Estimates, from a fitted model

# ML-estimated Debye temperature [K]; ML-estimated melting point [K]; ML-estimated formation enthalpy [eV per atom]
Hf1.42Ni2Sn1.58 (P42/mnm) 320, 1664, -0.57
Li2CdAu (Fm-3m) 210, 993, -0.41
K(PtSe)2 150, 1116, -0.56
Y(AsV)2 (I4/mmm) 330, 2043, -0.86
Y2Re2O7 490, 2146, -2.73
Ba2Fe4SeI18Cl 110, 660, -0.69
LuCo2Cd2N (I4/mmm) 290, 1313, -0.42
Na0.009Li0.291TaS2 250, 1654, -1.28
Rb8SiS6 170, 1014, -1.33
Ba2YCu3O6.165S0.685 330, 1522, -2.23
Ta2W2N3 470, 2507, -0.81
Yb2Hf2O7 450, 2603, -3.79
LaCu5Bi2P 220, 1125, -0.32
La3As3Se2 260, 1856, -1.70
Mg2Fe3Sb4 290, 1192, -0.20
ZrSc1.75S0.25 (P4/nmm) 310, 1545, -0.42
PrIn4Si2Ni (P4/mmm) 260, 1115, -0.41
Gd(Sb3Rh)4 (Im-3) 250, 1291, -0.46
ErHf13 230, 2227, -0.07
Mo4Pt2Te8 (R-3) 170, 1249, -0.35
CeAl4Ir4 290, 2004, -0.91
P0.2Y0.8Se 280, 1937, -2.00
FMo2 330, 1568, -0.69
WPbSn 230, 1304, 0.21